Estimates, from a fitted model

ML-estimated band gap [eV]:
SmAu₂ClO₄, 2.0
Ba₄PdO₆, 1.9
CsNb₃ZnCl₁₁, 1.5
Si₃B₆H₄O₁₇, 8.1
Al₀.₉₄Ga₀.₀₆N (F4̄3m), 5.6
K0.86Li0.14Se2As (Cc), 1.8
CsCd₄Al₅Te₁₂, 2.2
Ca₆Co(CN₂)₂N₃, 2.1
Zr0.6Hf0.4O2, 5.2
ScCd₀.₉₂GaHg₀.₀₈S₄ (Pnma), 2.7
Sr(BiO₂)₂, 3.1
B₇Sb₃As₄, 1.5
EuLiSbSe3, 1.3
HfS1.85Te0.15 (P-3m1), 1.3
LiEuSe₄As, 1.3
CaAl₂H₅BrO₆, 6.1
Ga1.9In0.1MgSe4, 2.8
SiGe0.2C0.8, 2.3
TbTeF, 1.6
Ag₂.₂₂Cu₀.₇₈PS₄, 2.4
CdFeMo₃O₈, 1.1
K₁₀Al₃Hf₂CuF₂₉, 4.4
Mn0.07Zn0.93Se, 2.7
BaInBO₃F₂, 4.7